Estimates for ideal, clean interfaces

[surrogate r2SCAN+rVV10] I4/mmm TiAl3(001) on Fm-3m Na2Se(110) (remark: this method failed a lab check: work of separation): work of separation (WoS) = 0.84 J/m2
[surrogate r2SCAN+rVV10] molybdenum(100)/niobium phosphide (101): work of separation (WoS) = 4.78 J/m2
[surrogate r2SCAN+rVV10] scandium monoselenide (100)/Ti2AlC(0001): work of separation (WoS) = 2.55 J/m2
[surrogate r2SCAN+rVV10] VNi3(112)/strontium(0001): work of separation (WoS) = 2.38 J/m2
[surrogate r2SCAN+rVV10] P63/mmc V2AlC(0001) on Im-3m Cr(100): work of separation (WoS) = 4.08 J/m2
[surrogate r2SCAN+rVV10] YMg(100)/lanthanum copper oxyselenide (100) (remark: this method failed a lab check: work of separation): work of separation (WoS) = 2.12 J/m2
[surrogate r2SCAN+rVV10] C2/m Nb6C5(11-1) on P-3m1 TiSe2(0001): work of separation (WoS) = 1.86 J/m2
[surrogate r2SCAN+rVV10] tantalum nitride (10-10) [P-6m2]/xenon difluoride (101) (remark: this method failed a lab check: work of separation): work of separation (WoS) = 1.4 J/m2
[surrogate r2SCAN+rVV10] Cmce LaOS(110) on Fm-3m HfO2(111): work of separation (WoS) = 0.79 J/m2
[surrogate r2SCAN+rVV10] Pd3Sn(111)/diyttrium carbide (0001): work of separation (WoS) = 3.16 J/m2
[surrogate r2SCAN+rVV10] PtAl(110)/silver(100): work of separation (WoS) = 2.2 J/m2
[surrogate r2SCAN+rVV10] V3Ge(110)/tungsten mononitride (10-12): work of separation (WoS) = 5.74 J/m2
[surrogate r2SCAN+rVV10] ruthenium diboride (110)/Cr5B3(001): work of separation (WoS) = 5.51 J/m2
[surrogate r2SCAN+rVV10] Sr2Nb5O9(001)/scandium antimonide (100): work of separation (WoS) = 1.46 J/m2
[surrogate r2SCAN+rVV10] Fd-3m MgCu2(100) on P42/mnm ZnF2(100) (remark: this method failed a lab check: work of separation): work of separation (WoS) = 1.98 J/m2
[surrogate r2SCAN+rVV10] hafnium(10-11)/Hf5Si3(10-10): work of separation (WoS) = 3.88 J/m2
[surrogate r2SCAN+rVV10] Fm-3m Al(110) on Pnnm InS(100) (remark: this method failed a lab check: work of separation): work of separation (WoS) = 0.93 J/m2
[surrogate r2SCAN+rVV10] HoMg(110)/AlB2-type yttrium disilicide (10-10): work of separation (WoS) = 2.29 J/m2
[surrogate r2SCAN+rVV10] cadmium(0001)/Zr3GeO8(101) (remark: this method failed a lab check: work of separation): work of separation (WoS) = 0.89 J/m2
[surrogate r2SCAN+rVV10] indium bismuthide (001)/Ca3SnO(100) (remark: this method failed a lab check: work of separation): work of separation (WoS) = 0.88 J/m2
[surrogate r2SCAN+rVV10] magnesium(10-10)/yttrium antimonide (100): work of separation (WoS) = 0.99 J/m2
[surrogate r2SCAN+rVV10] Pnma SnSe(100) on C2/m AlNbO4(20-1): work of separation (WoS) = 0.26 J/m2
[surrogate r2SCAN+rVV10] YNi2(100)/copper tungsten sulfide (001) (remark: this method failed a lab check: work of separation): work of separation (WoS) = 1.54 J/m2
[surrogate r2SCAN+rVV10] silver tetrafluoroaurate (112)/barium hydride (001): work of separation (WoS) = 1.07 J/m2